Estimated by a model fitted to DFT

Formula	Symmetry	System	Method	Result
w-aluminum nitride	-	interstitial Cr atom paired with a S dopant on a N site	ML-estimated HSE	E<sub>b</sub> (S<sub>N</sub> (q = 0) + Cr<sub>i</sub> (q = 0) ⇌ (S<sub>N</sub>-Cr<sub>i</sub>) (q = 0), positive means attraction) 0.88 eV
wurtzite gallium(III) nitride	P6<sub>3</sub>mc, no. 186	interstitial F atom paired with an interstitial Co atom	ML-predicted HSE	E<sub>b</sub> (Co<sub>i</sub> (q = +2) + F<sub>i</sub> (q = 0) ⇌ (Co<sub>i</sub>-F<sub>i</sub>) (q = +2), positive means attraction) 1.36 eV